Approximate values: calculated results with some random noise added.

The value we adopt for the approximate r2SCAN E_b for (Be_Ga-Mn_Ga)⁰ formed from Be_Ga⁻¹ + Mn_Ga⁺¹ (energy cost of separating the pair) of a Mn–Be defect pair (Mn_Ga–Be_Ga) in GaN is about 0.81 eV.
The ΔΦ_Bn that approximate HSE06 (Ansatz, unrelaxed) assigns to a substitutional phosphorus dopant at the a-Ti₀.₅₀(Si,Ge)0.50-on-Si₀.₅Ge₀.₅ contact (wide sample 3, atomic layer 5, Si site 3, neighbouring atoms: 1 Ge and 3 Si) is about -0.4 eV.
Using approximate r²SCAN (VASP, relaxed, spin orbit: False), we find that the ΔΦ_Bn for a-Ti₀.₆₂Si₀.₃₈/Si contact sample #1 with Si-site Sn in the film (site #15, neighbors 7 × Ti, 1 × Si) is -0.02 eV.
In the approximate r²SCAN+rVV10 with HSE06 band edges description of the orthorhombic YF₃(010)/tetragonal MgF₂(110) heterointerface, the valence-band edge of YF₃ above that of MgF₂ is about -0.18 eV.
What does approximate r²SCAN (Ansatz, unrelaxed, k points: 4, spin orbit: False) give for the ΔΦ_Bn of a-Ti₀.₅₀Si₀.₅₀/Si contact sample #11 with Si-site Sn in the film (site #1, neighbors 6 × Ti, 2 × Si)? about 0.1 eV.
For a system consisting of the AlGaN (87.5% Al)/AlGaN (43.75% Al) heterojunction (substrate: GaN(0001)) (remark: this method failed a lab check: barrier for holes), the approximate HSE06 with spin–orbit coupling valence-band edge of Al₀.₈₇₅Ga₀.₁₂₅N above that of Al₀.₄₃₇₅Ga₀.₅₆₂₅N is -0.32 eV.
Method: approximate HSE06; property: E_b for Fermi level in the middle of the gap (energy cost of separating the pair); structure: a Ge–Cl defect pair (Ge_Al–Cl_O) in sapphire (Al₂O₃); value: about -0.93 eV.
For reference, the approximate r2SCAN segregation energy at the most favorable site for the La impurity in Ni at T = 900 K is about -2.5 eV.
Result for the Si₀.₅Ge₀.₅/Si(110) heterostructure with an interfacial Ge or Si atom replaced by S (1.19 × 10¹⁴ atoms per square centimeter) (remark: the alloy is an ordered stand-in), approximate r2SCAN level, ΔE (substituting for Ge in bulk Si₀.₅Ge₀.₅, relative to the main interface site): about 0.0 eV.
